Estimates, from a fitted model

Columns: ML-estimated elastic stiffness constant C44 [GPa]; ML-estimated thermal conductivity κ [W/(cm K)]; ML-estimated Young's modulus [GPa]; ML-estimated Debye temperature θ_D [K]; ML-estimated enthalpy of formation from the elements [eV/atom]
NdCuAsO is 37.0 0.0334 113 300 -1.89
Mn₀.₆₄Ge₀.₃₆ is 45.5 0.064 146 371 -0.20
SmO₂ is 69 0.0498 174 418 -3.27
Co8S (P42/mnm) is 97 0.222 196 418 -0.10
Al₀.₁Ga₀.₉N is 101 0.320 276 638 -0.81
Yb₄Dy₃V₃Cu₄O₂₂ is 47.6 0.0265 142 394 -2.83
YbSn2.4Ge0.6 is 33.8 0.217 73 204 -0.49
MgSe0.4S1.6 is 37.0 0.0303 91 398 -1.17